# Estimates from a network trained on simulations for materials that may not exist (not simulated directly)

With ML-r²SCAN+rVV10, we obtain for a-In-Ga-Zn-Sn-O (cation ratio In:Ga:Zn:Sn = 52:24:14:10) (remark: a learned potential made the glass) a mass density of 6.4 g/cm³. With ML-r²SCAN+rVV10, we obtain for a-Ta-Al-Ti-Y-O (cation ratio Ta:Al:Ti:Y = 43:24:19:14) (remark: a learned potential made the glass) a mass density of 6.0 g/cm³. Calculations on a-Bi-Ti-Ge-Al-O (cation ratio Bi:Ti:Ge:Al = 50:34:10:6) with ML-r²SCAN+rVV10 (remark: a learned potential made the glass) yield a mass density of 6.7 g/cm³. With ML-r²SCAN+rVV10, we obtain for amorphous Hf82Si10Zr8 oxide (remark: a learned potential made the glass) a mass density of 8.5 g/cm³.